Predictions of a model fitted to DFT for possibly hypothetical materials:

With ML-r²SCAN+rVV10, we obtain for monoclinic Ag8 Hg3 Rh1 Se8 Si4 Te8 (C2) a predicted band gap of 0.08 eV. With ML-r²SCAN+U+rVV10, we obtain for tetragonal Ba2 Br1 Cr4 O17 Zn5 (P4/nmm) a predicted band gap of 0.19 eV. Calculations on orthorhombic Ba1 Ge2 O4 (Pnma) with ML-r²SCAN+U yield a predicted band gap of 3.51 eV. Calculations on triclinic Co2 La32 Rh6 Sr3 Y1 (P1) with ML-r²SCAN yield a predicted band gap of 0.00 eV. Calculations on orthorhombic Mg3 O18 Pd1 Sn2 Tl6 (P222) with ML-r²SCAN yield a predicted band gap of 0.74 eV. With ML-r²SCAN, we obtain for tetragonal Se1 Ti2 (I4/mmm) a predicted band gap of 0.00 eV. With ML-r²SCAN, we obtain for orthorhombic Cs2 Hg1 Te2 (Ibam) a predicted band gap of 1.79 eV. With ML-r²SCAN+rVV10, we obtain for monoclinic C6H4HgN4S2 (C2/c) a predicted band gap of 2.84 eV. With ML-r²SCAN0, we obtain for rhombohedral Ba24 Ca1 O32 Sr7 (R3m) a predicted band gap of 4.74 eV. With ML-r²SCAN, we obtain for HfSc2V4Si5 (P4/mmm) a predicted band gap of 0.00 eV. Calculations on hexagonal Ga3 Pd2 Pt1 Zr3 (P-6) with ML-r²SCAN yield a predicted band gap of 0.00 eV. With ML-r²SCAN, we obtain for tetragonal Au6 In1 (P4/mmm) a predicted band gap of 0.00 eV.